At the ML-r2SCAN level, CaY4MoN4O3 (P63/mmc) shows a longitudinal sound velocity of 7.38 km s⁻¹.

According to ML-r2SCAN, YZr2MgN (P4/mmm) has a longitudinal sound velocity of 6.25 km s⁻¹.

At the ML-r2SCAN level, GaPtAu2Y (P4/nmm) shows a longitudinal sound velocity of 3.51 km s⁻¹.

At the ML-r2SCAN level, Al4Pt (R-3m) shows a longitudinal sound velocity of 5.42 km s⁻¹.

According to ML-r2SCAN, Cu3Y (Pmmn) has a longitudinal sound velocity of 4.28 km s⁻¹.

At the ML-r2SCAN level, AlZn2Mn (P4/mmm) shows a longitudinal sound velocity of 5.41 km s⁻¹.

At the ML-r2SCAN level, CoNi6Ti (P4/mmm) shows a longitudinal sound velocity of 6.29 km s⁻¹.

According to ML-r2SCAN, InCu3Y4 (R-3m) has a longitudinal sound velocity of 4.25 km s⁻¹.

According to ML-r2SCAN, La3PtIn3Si2 (P-62m) has a longitudinal sound velocity of 4.06 km s⁻¹.

According to ML-r2SCAN+rVV10, ordered BaTe0.8S0.2 (Immm) has a longitudinal sound velocity of 3.49 km s⁻¹.

According to ML-r2SCAN, AlVPt (Imma) has a longitudinal sound velocity of 5.38 km s⁻¹.

At the ML-r2SCAN+rVV10 level, Ca4Ba2N3F3 (Cc) shows a longitudinal sound velocity of 4.95 km s⁻¹.

According to ML-r2SCAN, Sc4BiN3 (P63/mmc) has a longitudinal sound velocity of 6.63 km s⁻¹.

According to ML-r2SCAN, PuCo3Si2Rh3 (Pmmm) has a longitudinal sound velocity of 5.33 km s⁻¹.

According to ML-r2SCAN, Ho3Th2MgIn3Ir6 (I4mm) has a longitudinal sound velocity of 3.77 km s⁻¹.

At the ML-r2SCAN level, AlAgNa2P2 (Ibam) shows a longitudinal sound velocity of 4.95 km s⁻¹.

At the ML-r2SCAN level, InLaO (P4/nmm) shows a longitudinal sound velocity of 3.42 km s⁻¹.

At the ML-r2SCAN+U level, CoZrNbO6 (P42nm) shows a longitudinal sound velocity of 7.97 km s⁻¹.

At the ML-r2SCAN level, AlPtSc (Pnma) shows a longitudinal sound velocity of 4.69 km s⁻¹.

At the ML-r2SCAN level, VTa6Ti (Amm2) shows a longitudinal sound velocity of 4.28 km s⁻¹.

At the ML-r2SCAN+rVV10 level, Cd6Mg2Y5Se (I-4) shows a longitudinal sound velocity of 4.05 km s⁻¹.

At the ML-r2SCAN level, BaLa4 (I4/mmm) shows a longitudinal sound velocity of 2.53 km s⁻¹.

At the ML-r2SCAN level, InTi2N (P63/mmc) shows a longitudinal sound velocity of 6.56 km s⁻¹.

According to ML-r2SCAN+rVV10, inverse perovskite Ba3SiO has a longitudinal sound velocity of 3.77 km s⁻¹.